Estimates, from a fitted model

The ML-estimated hardness H of GdGeP at room temperature is 7.3 GPa.
We take the ML-estimated nanoindentation hardness of PdSe6 (Pm-3m) to be 1.1 gigapascals.
entry: Nb3SSc | ML-estimated hardness | 17.9 gigapascals
AgNi2Si [Fm-3m] possesses an ML-estimated microhardness of 2.54 gigapascals.